tantalum manganese germanide (Ta$_{2}$Mn$_{3}$Ge) (space group No. 194); ML-r2SCAN; intrinsic resistivity at 300 K: 90 μΩ·cm
RbAsS2 (space group C2/c); ML-HSE06; estimated band gap: 2.8 eV
sodium silver antimonide (Na$_{5}$AgSb$_{2}$) (space group No. 115); ML-r2SCAN; formation energy per atom: -0.5 eV atom⁻¹
MgGa$_{2}$GeN$_{4}$ (space group No. 7); ML-r2SCAN; shear modulus G: 102 GPa
intermetallic AuZn$_{2}$Sn$_{4}$ (space group No. 166); ML-r2SCAN; estimated band gap: 0.0 eV
LuScSbAs (space group R3m); ML-r²SCAN+rVV10; bulk elastic modulus: 80 GPa
Y2TeS2 (space group P-3m1); ML-r²SCAN+rVV10; bulk elastic modulus: 64 GPa
intermetallic ScZrZnIr (space group No. 216); ML-r2SCAN; bulk elastic modulus: 143 GPa
gold, Al in dilute solid solution; ML-r2SCAN; ΔH$_{sol}$ (elemental solute reference): -0.8 eV
intermetallic SrBi$_{2}$ (space group No. 12); ML-PBEsol+SOC; intrinsic resistivity at 300 K: 81 μΩ·cm
Lu2ZrO5 (space group Cmcm); ML-r2SCAN; effective mass of holes: 1.8 m_e
TiNi on an O-terminated diamond(001) substrate; ML-r²SCAN with HSE06 band edges (remark: this method failed a lab check); electron injection barrier: 2.9 eV
barium copper arsenide (BaCu$_{6}$As$_{2}$) (space group No. 123); ML-r2SCAN; shear modulus G: 27 GPa
scandium hafnium sulfide (ScHf$_{2}$S$_{3}$) (space group No. 189); ML-r2SCAN; shear modulus G: 86 GPa
SrAlGe$_{2}$S$_{6}$ (space group No. 123); ML-r²SCAN+rVV10; plasma frequency ω$_{p}$: 2.5 eV
Pd on a Ge(111) substrate; ML-r²SCAN with HSE06 band edges (remark: this method failed a lab check); electron injection barrier: 0.7 eV
intermetallic Mg$_{4}$Zr$_{7}$VNi$_{8}$ (space group No. 162); ML-r2SCAN; plasma frequency ω$_{p}$: 2.0 eV
amorphous Si$_{0.84}$Ta$_{0.16}$O$_{1.436}$N$_{0.429}$; ML-r2SCAN (remark: a learned potential made the glass); formation energy E$_{f}$: -2.4 eV atom⁻¹
W$_{3}$Cu/SiO$_{2}$ stack; ML-r2SCAN (remark: a learned potential made the glass; this method failed a lab check); effective work function of the metal on the dielectric: 4.1 eV
BaCNSBr(H$_{2}$O) (2L); ML-r²SCAN+rVV10 (remark: this method failed a lab check); interfacial work of separation: 0.51 J m⁻²
amorphous 55Al$_{2}$O$_{3}$–27.9GeO$_{2}$–17.1SiO$_{2}$ (mol%); ML-r²SCAN+rVV10 (remark: a learned potential made the glass); ΔE$_{f}$: -2.9 eV atom⁻¹
amorphous Ge$_{43}$Sb$_{47}$S$_{10}$; ML-r²SCAN with HSE06's shift (remark: a learned potential made the glass; this method failed a lab check); estimated Tauc optical gap: 0.3 eV
Pt$_{3}$Sn on a Si(001) substrate, with interfacial P; ML-r²SCAN with HSE06 band edges (remark: this method failed a lab check); electron injection barrier: 0.5 eV
P63mc PbI2(0001) [4H polytype] on F-43m BAs(111)B; ML-r²SCAN+rVV10 with HSE06 band edges; valence-band edge of PbI$_{2}$ above that of BAs: -1.4 eV